Values estimated by a neural network for possibly hypothetical materials (not first-principles results)

[ML-r2SCAN+rVV10] amorphous lead-hafnium-sulfur (52 at.% Pb, 14 at.% Hf and 34 at.% S) (remark: a learned potential made the glass): Young's modulus E = 31.7 GPa
[ML-r2SCAN+rVV10] amorphous germanium-arsenic-selenium-sulfur (31 at.% Ge, 19 at.% As, 43 at.% Se and 7 at.% S) (remark: a learned potential made the glass): Young's modulus E = 23.0 GPa
[ML-r2SCAN+rVV10] non-crystalline Al2O3-SrO-Y2O3 (molar ratio 30.1:49.6:20.3) (remark: a learned potential made the glass): Young's modulus E = 86 GPa
[ML-r2SCAN+rVV10] a-Si16.1Al11.3P5.5Ti1.4O65.7 (remark: a learned potential made the glass): Young's modulus E = 73 GPa
[ML-DFT-r2SCAN] iron-silicon-boron amorphous alloy (71 at.% Fe, 10 at.% Si and 19 at.% B) (remark: a learned potential made the glass; the modulus is about 15% above a fully relaxed glass's): Young's modulus E = 179 GPa
[ML-r2SCAN+rVV10] a-Si21.7Al10.7B3.2O64.3 (remark: a learned potential made the glass): Young's modulus E = 72 GPa
[ML-r2SCAN+rVV10] amorphous Si50Ca22Ti21Al7 oxide (remark: a learned potential made the glass): Young's modulus E = 74 GPa
[ML-r2SCAN+rVV10] a-Al28.7Zn14.3B4.8O27.7N24.5 (remark: a learned potential made the glass): Young's modulus E = 149 GPa
[ML-r2SCAN+rVV10] a-La22.4Hf11.6Ba4.6O61.4 (remark: a learned potential made the glass): Young's modulus E = 82 GPa
[ML-DFT-r2SCAN] cobalt-molybdenum-tantalum amorphous alloy (43 at.% Co, 41 at.% Mo and 16 at.% Ta) (remark: a learned potential made the glass; the modulus is about 15% above a fully relaxed glass's): Young's modulus E = 166 GPa
[ML-r2SCAN+rVV10] a-Si20.7Ta9.2Ba3O67.2 (remark: a learned potential made the glass): Young's modulus E = 63 GPa
[ML-r2SCAN+rVV10] amorphous Ge31Te33Se36 (remark: a learned potential made the glass): Young's modulus E = 18.6 GPa
[ML-r2SCAN+rVV10] a-Al16.6Ga12.8Zn8.5Mg4.7O57.4 (remark: a learned potential made the glass): Young's modulus E = 117 GPa
[ML-r2SCAN+rVV10] amorphous C53B31Ta16 oxide (remark: a learned potential made the glass): Young's modulus E = 45.6 GPa
[ML-r2SCAN+rVV10] amorphous tin-selenium (13 at.% Sn and 87 at.% Se) (remark: a learned potential made the glass): Young's modulus E = 13.5 GPa
[ML-r2SCAN+rVV10] a-La34Mg7.5O58.5 (remark: a learned potential made the glass): Young's modulus E = 80 GPa
[ML-r2SCAN+rVV10] amorphous Fe39Si32La29 oxide (remark: a learned potential made the glass): Young's modulus E = 78 GPa
[ML-r2SCAN+rVV10] amorphous aluminum-indium-antimony-tellurium (42 at.% Al, 14 at.% In, 23 at.% Sb and 21 at.% Te) (remark: a learned potential made the glass): Young's modulus E = 48.1 GPa
[ML-r2SCAN+rVV10] a-Pb19.8Ba9.5Si7.8Zr6O56.9 (remark: a learned potential made the glass): Young's modulus E = 39.8 GPa
[ML-r2SCAN+rVV10] amorphous Zn81Ga14Al5 oxide (remark: a learned potential made the glass): Young's modulus E = 91 GPa
[ML-r2SCAN+rVV10] a-Si29.1Al3.8B1.4O65.8 (remark: a learned potential made the glass): Young's modulus E = 68 GPa
[ML-r2SCAN+rVV10] amorphous Sb48Y28B17La7 oxide (remark: a learned potential made the glass): Young's modulus E = 84 GPa
[ML-r2SCAN+rVV10] amorphous titanium-nitrogen (79 at.% Ti and 21 at.% N, density 2.633 g/cm³) (remark: a learned potential made the glass): Young's modulus E = 174 GPa
[ML-r2SCAN+rVV10] a-La30.2In5W3.1O61.8 (remark: a learned potential made the glass): Young's modulus E = 79 GPa
[ML-r2SCAN+rVV10] a-Zn18.7Si16.3Ta3.9O61.1 (remark: a learned potential made the glass): Young's modulus E = 77 GPa
[ML-r2SCAN+rVV10] amorphous Si63C29N8 at 2.610 g/cm³ (remark: a learned potential made the glass): Young's modulus E = 192 GPa
[ML-r2SCAN+rVV10] amorphous B57H43 at 2.492 g/cm³ (remark: a learned potential made the glass): Young's modulus E = 407 GPa
[ML-r2SCAN+rVV10] amorphous Ti47Mg40Ta13 oxide (remark: a learned potential made the glass): Young's modulus E = 121 GPa
[ML-r2SCAN+rVV10] a-Ta14Al10.3Hf5.7Y3.3O66.7 (remark: a learned potential made the glass): Young's modulus E = 117 GPa
[ML-r2SCAN+rVV10] a-Sn23.3Si8.2Zn2.7O65.8 (remark: a learned potential made the glass): Young's modulus E = 103 GPa
[ML-r2SCAN+rVV10] amorphous tantalum-antimony-selenium (46 at.% Ta, 22 at.% Sb and 32 at.% Se) (remark: a learned potential made the glass): Young's modulus E = 67 GPa
[ML-r2SCAN+rVV10] amorphous Fe83Si17 oxide (remark: a learned potential made the glass): Young's modulus E = 90 GPa